Machine-learning estimates, not calculations

[estimated r²SCAN+rVV10] trigonal TiSe2(0001)/hexagonal BeO(0001)A junction (remark: this method failed a lab check: work of separation): work of separation = 0.3 J/m²
[estimated r²SCAN+rVV10] Pm-3m YB6(111) on R-3m RbHoO2(0001) (remark: this method failed a lab check: work of separation): work of separation = 0.35 J/m²
[estimated r²SCAN+rVV10] Pm-3n Nb3Ge(111) on Fm-3m Li2S(111) (remark: this method failed a lab check: work of separation): work of separation = 1.62 J/m²
[estimated r²SCAN+rVV10] Im-3m Ta(110) on P63mc CdSe(11-20) (remark: this method failed a lab check: work of separation): work of separation = 2.14 J/m²